Formula; Symmetry; Theory; E_coh per atom [eV/atom]
As2BSr; P-1; ML-DFT (r2SCAN); 4.0